Compound, Symmetry, Method, Result
orthorhombic Rh2GaF6, "Pnnm, orthorhombic", ML-DFT (r2SCAN), vibrational contribution to the free energy at 50 K 51 meV per atom
tetragonal ScNiRhP2, "P4/nmm, tetragonal", ML-DFT (r2SCAN), ⟨ε2^inter⟩ (800–2500 nm) 32
tetragonal CsRb3Au4F16, "P4_2/mmc, tetragonal", ML-DFT (r2SCAN), Pugh's ratio B/G 2.6
HfO2(101) (P4_2/nmc) on CdSe(10-10) (P6_3mc), -, ML-r2SCAN+rVV10, closest atomic contact across the interface 2.3 Å
orthorhombic BiSr2O2(PO4), "Cmcm, orthorhombic", ML-DFT (r2SCAN), elastic constant C44 32 GPa
BaLaFe2Se5, P21/m, ML-r2SCAN+U, energy offset of the next same-spin conduction band 0.0 eV
orthorhombic Cs2HfS3, "Cmcm, orthorhombic", ML-r2SCAN+SOC, valence-band spin splitting Δv 0.0 meV
triclinic K2NpSnS4, "P-1, triclinic", ML-r2SCAN+rVV10, electron effective mass for density of states calculations 12 m_0
monoclinic C2H4AgN3O2, "P2_1/c, monoclinic", ML-r2SCAN+rVV10, V/N 9.7 Å^3/atom
La2BiGaO7, Imma, ML-DFT (r2SCAN), average phonon frequency 305 cm⁻¹
rhombohedral Nd3ScB24, "R3m, rhombohedral", ML-DFT (r2SCAN), S-wave velocity VS 5.5 km/s
orthorhombic Ca4PtAl3, "Pmm2, orthorhombic", ML-DFT (r2SCAN), elastic constant C66 36 GPa